Predictions of a model fitted to DFT for real and hypothetical materials (not first-principles results):

C24H26F2CoN4O16 (P-1); ML-r2SCAN+rVV10 shifted to the HSE06 gap; efficiency of an ideal solar cell 0.5 μm thick by direct absorption 0.4 %
CaMg8Cd7O16 (P-1); ML-r2SCAN shifted to the HSE06 gap; efficiency of an ideal solar cell 0.5 μm thick by direct absorption 0.9 %
K2MgHf2O6 (C2/m); ML-r2SCAN shifted to the HSE06 gap; efficiency of an ideal solar cell 0.5 μm thick by direct absorption 0.0 %
SrNb2O4 (Pbcm); ML-r2SCAN shifted to the HSE06 gap; efficiency of an ideal solar cell 0.5 μm thick by direct absorption 13.4 %